Estimated by a model fitted to DFT

wurtzite AlN, complex of a vacancy left by a missing Al atom and one Sn atom in place of a host Al atom at nearest-neighbour separation by ML-HSE06 (remark: shallow levels aren't counted) -> energy of the +2/+1 transition above the valence band top 0.22 eV